Source of all values: a machine-learned model estimating the named method's output, not calculations or measurements. Some random noise has been added.

The ML-predicted HSE06 number for the neutral complex binding energy of B substituting for Mo in the first coordination shell of one C atom adsorbed on the sheet in monolayer MoSe2 is about 3.19 eV.
The value we adopt for the ML-predicted r2SCAN minimum segregation energy (interface minus semiconductor interior, at the most favourable site) of Ag at an interstitial site at the boundary between Si(001) and a film of Au (fcc) (remark: an idealized interface) is about -2.5 eV.
ML-predicted r2SCAN puts the segregation energy (best interface site versus semiconductor bulk, negative values favour pile-up) for Al substituting for Si at the interface between amorphous Al2Mg2O5 and Si(001) (remark: an idealized interface; a learned potential made the glass) at -1.06 eV.
The ML-predicted HSE06 functional places the pair binding energy for substitutional Na on the Ge site paired with a single Ta atom replacing Ge at nearest-neighbour distance in SiGe (remark: all defects neutral) at 1.8 eV.
Based on ML-predicted HSE06, the neutral binding energy (referenced to the two isolated neutral defects, positive if pairing is favoured) for a pair of adjacent defects in germanium comprising interstitial Mo and Al on a host lattice site is estimated at 1.8 eV.
At the ML-predicted HSE06 level, the binding energy (separated minus paired, all defects neutral) for SiGe with the Br_Si substitutional defect sitting right next to Pd substituting for Ge is 2.0 eV.
